Machine-learning estimates, not calculations

Within ML-r2SCAN+rVV10, Zn(0001) on MgF2(100) (rutile structure) (remark: this method failed a lab check: a work of adhesion's change between two substrates) is found to have a work of separation of 0.24 J/m².

Within ML-r2SCAN+rVV10, Cmcm SrSn(010) on P63/mmc Cd(0001) is found to have a work of separation of 0.93 J/m².

a V3B2(201)/LaH2(110) junction was studied in ML-r2SCAN+rVV10, where its work of separation equals 2.27 J/m².

Within ML-r2SCAN+rVV10, Pm-3m RuAl(110) on R-3m KLaTe2(10-14) (remark: this method failed a lab check: work of separation) is found to have a work of separation of 1.35 J/m².

a SrNbO3(010)/NaCl(100) junction was studied in ML-r2SCAN+rVV10 (remark: this method failed a lab check: work of separation), where its work of separation equals 1.13 J/m².

Within ML-r2SCAN+rVV10, a CaO2H2(0001)/Li2CeP2(0001) junction is found to have a work of separation of 0.52 J/m².

Within ML-r2SCAN+rVV10, Fm-3m Ca(100) on Im-3m Mo(110) is found to have a work of separation of 2.14 J/m².

Within ML-r2SCAN+rVV10, an Al(100)/Ti3AlN(100) junction is found to have a work of separation of 3.08 J/m².